# Neural-network predictions

ML-r²SCAN run on AgLu on amorphous Al2O3 (remark: a learned potential made the glass; this method failed a lab check) finished: effective metal work function = 3.41 eV
ML-HSEsol run on cubic Nb4ON3 (Pm-3m, cubic) finished: predicted band gap Eg = 0.00 eV
ML-r²SCAN run on orthorhombic Zn2Mn (Immm, orthorhombic) finished: rigidity modulus = 44.8 GPa
ML-r²SCAN+rVV10 run on a-La9Sb8Sn2Te81 (remark: a learned potential made the glass) finished: modulus of elasticity = 21.8 GPa
ML-HSEsol run on Mg15BeSn16P32 (P-4) (remark: without LO-TO splitting) finished: maximum zone-center phonon frequency (no LO-TO splitting) = 412 cm^-1
ML-BEEF-vdW, on RPBE's structures run on orthorhombic calcium stannate (CaSnO3) (Cmcm, orthorhombic), (111) surface plane finished: adsorption energy ΔE_ads of COOH calculated with the BEEF-vdW functional = -0.47 eV
ML-r²SCAN+U run on orthorhombic strontium chromite (SrCrO3) (Cmcm, orthorhombic) finished: predicted band gap Eg = 0.84 eV
an ML model of the study of a defect (r²SCAN, against HSE06's band edges) run on WN2 (P6422), Nb on W's site (remark: further charges may be stable) finished: defect formation energy (DFE) with EF at the center of the band gap, under defect-favoring growth conditions = 1.56 eV
ML-r²SCAN run on trigonal Sr2CeAsO6 (P-3m1, trigonal) finished: electron band mass = 1.95 mₑ
ML-r²SCAN run on tetragonal MgPNS2 (P4_2/mcm, tetragonal), (110) surface plane finished: surface energy γ = 0.24 J/m²
ML-r²SCAN+rVV10 with HSE06 band edges run on TiN (001)/Nb2O5 (100) stack finished: n-type barrier height = 0.38 eV
ML-r²SCAN+rVV10 run on rhombohedral Cs2Cu (R-3m, rhombohedral) finished: predicted band gap Eg = 0.00 eV
ML-HSE06 run on hexagonal AsFS2 (P6_3/m, hexagonal) finished: predicted band gap Eg = 3.27 eV
ML-r²SCAN run on Nb2FeRuPt2Rh7 (P4/mmm) finished: bare plasma frequency ωpl = 4.41 eV
ML-r²SCAN run on amorphous Zr45Al44B11 (remark: a learned potential made the glass) finished: energy of formation = -0.31 eV/atom
ML-r²SCAN run on tetragonal Sr2Pt4AuP3 (P-4m2, tetragonal) finished: predicted band gap Eg = 0.00 eV